Approximate values from a learned model for possibly hypothetical materials (not first-principles results).

Compound; Space group; Case; Functional; Remark; Result
Cu8IrRh7Au8; P42/mmc; -; ML-r²SCAN; -; reflectance at the local minimum of the reflection spectrum 57.9 %
LaAu2; #191; -; ML-r²SCAN; -; VLT (10 nm film) 47.6 %
Tl(H2SO3)(HSO3); #7; -; ML-r²SCAN; -; longitudinal piezoelectric g constant maximised over direction 159 mV m/N
Sr7Ti5MnO18; #63; -; ML-r2SCAN+U; -; electron effective mass along c 1.41 m₀
HfIn2GaAgSe5; #31; -; ML-r2SCAN+rVV10 and r2SCAN; -; hole polaron coupling constant (Froehlich alpha) 1.49
MnNiPt; #63; -; ML-r²SCAN; -; electrical resistivity times electron MFP 13.8 ×10⁻¹⁶ Ω m²
C4H3N3O4; #14; -; ML-r2SCAN shifted to the HSE06 gap + spin-orbit coupling; -; threshold energy for direct absorption of 10 per micrometer 4.00 eV
C10H18CuN2S8; #9; -; ML-r2SCAN+rVV10 shifted to the HSE06 gap; -; estimated absorption threshold measured from the band-gap energy 0.040 eV
Pa6NbFeO16; #10; -; ML-r²SCAN; -; specific heat c_v at 298 K 0.279 J g⁻¹ K⁻¹
SrLiMnGa2; P4/mmm; -; ML-r²SCAN; -; max. phononic bandgap width 52 cm-1
Hf2V3Ga2O12; #146; -; ML-r2SCAN+U shifted to the HSE06 gap; -; optical constant n at 589 nm 2.25
BiTaO4; P21/c; at 300 K; ML-r²SCAN; -; constant-volume heat capacity 2.43 MJ/(m³ K)
La3Zn3Si4Au3; #38; -; ML-r²SCAN; -; energy of the lowest plasmon mode 13.6 eV
La3NiIn; #12; -; ML-r²SCAN; -; −ε_1/ε_2 at 633 nm 0.17
Hf3Mn2Ga6; Pmmn; -; ML-r²SCAN; -; imaginary part of the dielectric constant due to interband transitions at 1 eV 36.9
hafnium silicon tungsten oxynitride glass (Si/(Hf+Si+W) = 0.44, W/(Hf+Si+W) = 0.06, N/(N+O) = 0.43); -; -; ML-r2SCAN+rVV10; a learned potential made the glass; average cation coordination number 5.05
Ba2Ag3PdAl4; P-4m2; -; ML-r²SCAN; -; energy of the lowest plasmon mode 10.2 eV
LiPt6Zn2; #136; -; ML-r²SCAN; -; imaginary part of the dielectric constant due to interband transitions at 1.25 eV 44.2
Ba8Ni3AgSn4Pd24; #12; -; ML-r²SCAN; -; electrical resistivity times electron MFP 41.7 ×10⁻¹⁶ Ω m²
CeGaPd2; P4/mmm; -; ML-r²SCAN; -; reflectance at 550 nm 50.8 %
Sr3NiPd; C2/m; -; ML-r²SCAN; -; current spin polarization 0 %
Sc2ZnSi; #38; -; ML-r²SCAN; -; Debye velocity 4.29 km s⁻¹
Mg(VO)2(AsO4)2; P21/c; at 300 K; ML-r2SCAN+U; -; lattice contribution to the thermal conductivity 4.9 W/m-K
Ti9Nb9Ga3Bi7; #12; -; ML-r²SCAN; -; Debye velocity 2.65 km s⁻¹